Estimated by a model fitted to DFT

{"compound": "monoclinic Nb2Se(100)/cubic PtAl(111) interface", "method": "surrogate r²SCAN+rVV10", "work of separation [J m⁻²]": 2.43}
{"compound": "cubic YbHg(100)/rhombohedral Sb(0001) interface", "method": "surrogate r²SCAN+rVV10", "work of separation [J m⁻²]": 1.5}
{"compound": "Im-3m W(110) on P4/nmm LaCuOSe(102)", "method": "surrogate r²SCAN+rVV10", "remark": "this method failed a lab check: work of separation", "work of separation [J m⁻²]": 1.67}
{"compound": "P213 FeSi(100) on F-43m LuNiSb(100)", "method": "surrogate r²SCAN+rVV10", "work of separation [J m⁻²]": 3.46}
{"compound": "cubic ZnS(111)A/rhombohedral KErS2(0001) interface", "method": "surrogate r²SCAN+rVV10", "work of separation [J m⁻²]": 0.37}
{"compound": "I41md NbP(001) on P4/mmm TiAlN2(001) [rock salt (100)]", "method": "surrogate r²SCAN+rVV10", "work of separation [J m⁻²]": 3.04}
{"compound": "Fm-3m Al(111) on Fd-3m LuRh2(111)", "method": "surrogate r²SCAN+rVV10", "work of separation [J m⁻²]": 4.32}
{"compound": "tetragonal LaOCl(001)/rhombohedral TlBiS2(0001) interface", "method": "surrogate r²SCAN+rVV10", "work of separation [J m⁻²]": 0.22}
{"compound": "RhSi(110)–La(111) interface", "method": "surrogate r²SCAN+rVV10", "remark": "this method has passed no lab check, and failed one on pairs that react", "work of separation [J m⁻²]": 3.09}
{"compound": "I-4 Ni3P(100) on Fm-3m NaCl(100)", "method": "surrogate r²SCAN+rVV10", "remark": "this method failed a lab check: work of separation", "work of separation [J m⁻²]": 0.61}
{"compound": "TaN(10-11) (P-6m2)/bcc Li(110) interface", "method": "surrogate r²SCAN+rVV10", "work of separation [J m⁻²]": 1.99}
{"compound": "L12 Ni3Si(110)/orthorhombic Pd2B(110) interface", "method": "surrogate r²SCAN+rVV10", "work of separation [J m⁻²]": 3.94}
{"compound": "InTaO4(−111)–Ba(110) interface", "method": "surrogate r²SCAN+rVV10", "remark": "this method failed a lab check: a work of adhesion's change between two substrates", "work of separation [J m⁻²]": 2.38}
{"compound": "cubic CoSi2(110)/monoclinic Te2O5(001) interface", "method": "surrogate r²SCAN+rVV10", "remark": "this method failed a lab check: work of separation", "work of separation [J m⁻²]": 1.58}
{"compound": "hexagonal NbSe2(0001)/tetragonal LaOCl(001) interface", "method": "surrogate r²SCAN+rVV10", "remark": "this method failed a lab check: work of separation", "work of separation [J m⁻²]": 0.25}
{"compound": "orthorhombic CrB(010)/tetragonal YSi2(001) interface", "method": "surrogate r²SCAN+rVV10", "work of separation [J m⁻²]": 5.57}
{"compound": "hexagonal LaZn5(0001)/orthorhombic Cu2SnTe3(121) interface", "method": "surrogate r²SCAN+rVV10", "work of separation [J m⁻²]": 1.66}
{"compound": "cubic CdS(110)/trigonal CaMg2Bi2(0001) interface", "method": "surrogate r²SCAN+rVV10", "work of separation [J m⁻²]": 0.87}
{"compound": "cubic Cu3Au(100)/cubic NaCl(100) interface", "method": "surrogate r²SCAN+rVV10", "remark": "this method failed a lab check: work of separation", "work of separation [J m⁻²]": 0.45}
{"compound": "orthorhombic Pd3B(110)/hexagonal Ru(10-11) interface", "method": "surrogate r²SCAN+rVV10", "work of separation [J m⁻²]": 4.26}
{"compound": "P6222 NbGe2(10-10) on P4/mmm PdHg(110)", "method": "surrogate r²SCAN+rVV10", "work of separation [J m⁻²]": 2.25}
{"compound": "rhombohedral Ti8C5(01-12)/rhombohedral KLaS2(10-14) interface", "method": "surrogate r²SCAN+rVV10", "remark": "this method failed a lab check: work of separation", "work of separation [J m⁻²]": 0.89}
{"compound": "β-WP2(010)/orthorhombic BaBr2(100) interface", "method": "surrogate r²SCAN+rVV10", "remark": "this method failed a lab check: work of separation", "work of separation [J m⁻²]": 0.59}
{"compound": "D022 NbGa3(112)/hexagonal Mo2GaC(0001) interface", "method": "surrogate r²SCAN+rVV10", "work of separation [J m⁻²]": 4.39}
{"compound": "hcp Lu(10-11)/PuBr3-type DyCl3(001) interface", "method": "surrogate r²SCAN+rVV10", "remark": "this method failed a lab check: work of separation", "work of separation [J m⁻²]": 1.8}
{"compound": "Im-3m Fe(110) on Fm-3m Rb2SnCl6(110)", "method": "surrogate r²SCAN+rVV10", "remark": "this method failed a lab check: work of separation", "work of separation [J m⁻²]": 0.97}
{"compound": "cubic ZrRu(110)/orthorhombic Ta3N5(001) interface", "method": "surrogate r²SCAN+rVV10", "remark": "this method failed a lab check: work of separation", "work of separation [J m⁻²]": 3.22}
{"compound": "Fm-3m K2O(111) on F-43m AlP(100)", "method": "surrogate r²SCAN+rVV10", "work of separation [J m⁻²]": 0.7}
{"compound": "I41/amd Sn(110) on R-3m Ca2PI(10-14)", "method": "surrogate r²SCAN+rVV10", "remark": "this method failed a lab check: work of separation", "work of separation [J m⁻²]": 0.72}
{"compound": "I4/mmm MoSi2(101) on Fm-3m Co2FeAl(100)", "method": "surrogate r²SCAN+rVV10", "work of separation [J m⁻²]": 4.45}
{"compound": "cubic PrB6(111)/hexagonal Zr(0001) interface", "method": "surrogate r²SCAN+rVV10", "work of separation [J m⁻²]": 3.44}
{"compound": "orthorhombic CuTe(001)/rhombohedral RbTmS2(10-14) interface", "method": "surrogate r²SCAN+rVV10", "remark": "this method failed a lab check: work of separation", "work of separation [J m⁻²]": 0.3}